(210) BaSe surface [Fm-3m], from the bulk band edges | ML-HSE06 hybrid DFT | IP 4.89 eV
Mn3GeF8 [Cm], (010) surface, from the bulk band edges | ML-r2SCAN meta-GGA | IP 6.08 eV
AgGa3P2Te2 [P-1], (01-1) surface, from the bulk band edges | ML-HSE06 hybrid DFT | IP 5.06 eV
(001) VTa2O6 surface [P42/mnm], from the bulk band edges | ML-r2SCAN meta-GGA | IP 3.69 eV
(2-1-16) PbZnO3 surface [R-3], from the bulk band edges | ML-r2SCAN meta-GGA | IP 7.24 eV
(110) NaF·2H2O surface [Pmc21], from the bulk band edges | ML-HSE06 hybrid DFT | IP 8.02 eV
Tm3GaS6 [Cmc21], (010) surface, from the bulk band edges | ML-r2SCAN meta-GGA (remark: 4f levels left out) | IP 7.22 eV
(10-1) SrLiBO3 surface [P21/c], from the bulk band edges | ML-HSE06 hybrid DFT | IP 5.97 eV
(010) LiRb2Br3 surface [Pnma], from the bulk band edges | ML-HSE06 hybrid DFT | IP 6.27 eV
(010) C5H5CuN4 surface [Pca21], from the bulk band edges | ML-r2SCAN meta-GGA | IP 4.49 eV
(001) LuNa3At6 surface [C2/m], from the bulk band edges | ML-r2SCAN meta-GGA | IP 5.86 eV
(110) Ca2KCsAs2 surface [P4mm], from the bulk band edges | ML-r2SCAN meta-GGA | IP 2.94 eV
(100) Sn2Zn2As3N surface [C2], from the bulk band edges | ML-r2SCAN meta-GGA | IP 4.89 eV
(01-12) Li3B4O6N surface [R3], from the bulk band edges | ML-r2SCAN meta-GGA | IP 6.51 eV
(100) La2Ba3Sb4 surface [Pnma], from the bulk band edges | ML-HSE06 hybrid DFT | IP 3.21 eV
SrSiN2 [Pnma], (100) surface, from the bulk band edges | ML-r2SCAN meta-GGA | IP 2.59 eV
Gd2W4O15 [P-1], (010) surface, from the bulk band edges | ML-HSE06 hybrid DFT | IP 8.96 eV
(11-20) CuSCN surface [R3m], from the bulk band edges | ML-HSE06 hybrid DFT | IP 5.53 eV
(01-12) Ta6LuF18 surface [R-3], from the bulk band edges | ML-HSE06 hybrid DFT | IP 4.95 eV
(100) MgCs3F5 surface [I4/mcm], from the bulk band edges | ML-HSE06 hybrid DFT | IP 6.51 eV
(100) CsCl surface [Pm-3m], from the bulk band edges | ML-HSE06 hybrid DFT | IP 6.82 eV
(001) PtRb4O4 surface [C2/m], from the bulk band edges | ML-r2SCAN meta-GGA | IP 1.86 eV
(0001) Ca3As2O8 surface [R-3m], from the bulk band edges | ML-HSE06 hybrid DFT | IP 5.95 eV
GdNbTe4 [I41/a], (112) surface, from the bulk band edges | ML-HSE06 hybrid DFT | IP 5.36 eV